compound  symmetry  theory  remark  result
TiLaMg$_{2}$  Amm2  ML-r²SCAN  -  ΔH$_{f}$ 0.08 eV per atom
CaMgN(32-51)  R3m  ML-r²SCAN  -  γ$_{surf}$ 0.78 J/m^2
GaN(10-10)–TiGe$_{2}$ interface  -  ML-r2SCAN with HSE06 band edges  this method failed a lab check  n-SBH 0.55 eV
stack of two TiSTe monolayers  -  ML-r2SCAN+rVV10  this method failed a lab check  separation energy per unit area 0.332 J/m^2